a-Sb$_{29}$As$_{16}$Se$_{55}$ by ML-r²SCAN+rVV10 (remark: a learned potential made the glass) → avg. bond length 2.591 Å
amorphous Ba45Al34Si21 oxide by ML-r²SCAN+rVV10 (remark: a learned potential made the glass) → avg. bond length 2.345 Å
a-Ge$_{49}$As$_{28}$Sb$_{23}$ by ML-r²SCAN+rVV10 (remark: a learned potential made the glass) → avg. bond length 2.577 Å
a-Si$_{0.81}$Ta$_{0.19}$O$_{0.071}$N$_{1.349}$ by ML-r²SCAN+rVV10 (remark: a learned potential made the glass) → avg. bond length 1.829 Å